Surrogate-model predictions

When the Bi-on-C substitution immediately neighbouring a single Sn atom replacing C in diamond is calculated with surrogate HSE06, the binding energy evaluated at the conduction band's bottom is -0.76 eV.

We ran ML-predicted HSE06 on a Cu atom occupying a Zn site next to Si in place of one Zn atom in zinc-blende ZnSe in F-43m and found that its binding energy (positive if they attract) (Cu_Zn(-1) + Si_Zn(0) → Cu_Zn–Si_Zn(-1)) is 0.25 eV.

When a nearest-neighbor pair of yttrium on the hafnium site and rhenium at a hafnium site in monoclinic HfO2 in P21/c is calculated with ML-estimated HSE06, the energy released by the reaction Re_Hf(+2) + Y_Hf(-1) → Re_Hf–Y_Hf(+1) is 0.56 eV.

We ran ML-predicted HSE06 on a complex of the C-on-Zn substitution and a single S atom replacing O at nearest-neighbour separation in wurtzite ZnO and found that its pair binding energy for a Fermi level at mid-gap is 0.81 eV.

When a nearest-neighbor pair of an extra, interstitial Ni atom and Ga in place of one Si atom in 4H-SiC is calculated with ML-estimated HSE06, the complex binding energy, Ga_Si(-1) + Ni_i(+1) → Ga_Si–Ni_i(0) is 0.84 eV.

We ran ML-HSE06 on O substituting for S next to Si substituting for Mo in molybdenite (MoS2) in P63/mmc and found that its binding energy (positive if they attract) (O_S(0) + Si_Mo(0) → O_S–Si_Mo(0)) is 0.23 eV.

We ran estimated HSE06 on the nearest-neighbour configuration of Cl at an interstitial site and one Li atom in an interstitial position in bixbyite In2O3 in Ia-3 and found that its defect-pair binding energy for Cl_i(+1) + Li_i(+1) → Cl_i–Li_i(+2) is -0.11 eV.

We ran ML-predicted HSE06 on Ta at a Zr site beside P in place of one O atom in HfZrO4 in Pc (an ordered alloy) and found that its binding energy of the +6 complex is -0.4 eV.

When a single F interstitial as a nearest neighbour of a single Sc atom replacing Si in zinc-blende SiGe (an ordered alloy) is calculated with ML-predicted HSE06, the binding energy (positive if they attract) (Sc_Si(-1) + F_i(+1) → Sc_Si–F_i(0)) is 0.79 eV.

We ran ML-predicted HSE06 on Sn on Al's site next to Zr on Al's site in wurtzite AlN and found that its charge-neutral pair binding energy is 1.44 eV.

We ran ML-predicted HSE06 on the Ta_Ga-Cu_i pair in β-Ga2O3 and found that its neutral complex dissociation energy is 0.55 eV.

When Li at a site normally held by Ga with an interstitial N atom as its nearest neighbour in wurtzite GaN in P63mc is calculated with surrogate HSE06, the binding energy, neutral complex from neutral partners is 4.07 eV.